Machine-learning estimates, not calculations

[ML-r²SCAN+rVV10] CoAl(110)/rhenium diboride-structured ReB2(10−10) stack (remark: this method has passed no lab check, and failed one on pairs that react): interfacial cleavage energy = 4.48 J m-2
[ML-r²SCAN+rVV10] La2O2S(01-11) (P-3m1) grown on Si3N4(10-10) (P63/m): work of separation (WoS) = 1.57 J m-2